ML estimates for real and hypothetical materials

ML-r2SCAN+rVV10 run on monoclinic ZrO2(11-1)/FeSb(110) (F-43m) interface (remark: this method failed a lab check) finished: interfacial work of separation = 0.63 J/m²
ML-r2SCAN+rVV10 run on Pd2B(010)/CaTi2O4(001) interface (remark: this method failed a lab check) finished: interfacial work of separation = 1.92 J/m²
ML-r2SCAN+rVV10 run on NaCl(100)/LaSe(100) interface (remark: this method failed a lab check) finished: interfacial work of separation = 0.47 J/m²
ML-r2SCAN+rVV10 run on Ni3Sn4(100)/Hf(0001) interface, fit 3 (remark: this method failed a lab check) finished: interfacial work of separation = 3.69 J/m²
ML-r2SCAN+rVV10 run on YNiSb(110)/InTe(110) interface (remark: this method failed a lab check) finished: interfacial work of separation = 1.66 J/m²
ML-r2SCAN+rVV10 run on P213 CoSi(110) on Pm-3m Ti3InN(110) (remark: this method failed a lab check) finished: interfacial work of separation = 4.27 J/m²
ML-r2SCAN+rVV10 run on Pnma GeSe(100) on P-3m1 CaI2(0001) (remark: this method failed a lab check) finished: interfacial work of separation = 0.21 J/m²
ML-r2SCAN+rVV10 run on Sr2Nb5O9(001)/MoP(10-11) interface (remark: this method failed a lab check) finished: interfacial work of separation = 2.02 J/m²
ML-r2SCAN+rVV10 run on Au(111)/Ti3Al(0001) interface (remark: this method failed a lab check) finished: interfacial work of separation = 3.89 J/m²
ML-r2SCAN+rVV10 run on LaOF(100)/MgV2O6(001) interface (remark: this method failed a lab check) finished: interfacial work of separation = 1.03 J/m²
ML-r2SCAN+rVV10 run on Sr2TiO4(001)/cubic BN(100) interface (remark: this method failed a lab check) finished: interfacial work of separation = 2.02 J/m²
ML-r2SCAN+rVV10 run on Au(100)/Ru(10-10) interface, fit 2 (remark: this method failed a lab check) finished: interfacial work of separation = 3.54 J/m²
ML-r2SCAN+rVV10 run on I4/mmm In(110) on Pm-3m TiIr3(110) (remark: this method failed a lab check) finished: interfacial work of separation = 3.71 J/m²
ML-r2SCAN+rVV10 run on CsPbCl3(100)/β-W(100) interface (remark: this method failed a lab check) finished: interfacial work of separation = 1.59 J/m²
ML-r2SCAN+rVV10 run on Sb(0001)/GdScO3(110) interface (remark: this method failed a lab check) finished: interfacial work of separation = 0.46 J/m²
ML-r2SCAN+rVV10 run on Cu3Ge(001)/FeNi3(110) interface, fit 3 (remark: this method failed a lab check) finished: interfacial work of separation = 3.56 J/m²